Machine-learning estimates, not calculations

a hexagonal cadmium selenide (112̄0)/cubic xenon (110) stack was studied in estimated r²SCAN+rVV10, where its ideal work of separation equals 0.2 J/m2.

Within estimated r²SCAN+rVV10, I4/mcm Ta5Ge3(110) on I41/amd TiO2(101) (remark: this method failed a lab check: work of separation) is found to have an ideal work of separation of 2.3 J/m2.

a tetragonal SrTiN₂ (001)/orthorhombic perovskite sodium magnesium fluoride (001) stack was studied in estimated r²SCAN+rVV10, where its ideal work of separation equals 0.6 J/m2.

Within estimated r²SCAN+rVV10, a FeSi-type PdGa (100)/cubic iridium (111) stack is found to have an ideal work of separation of 3.5 J/m2.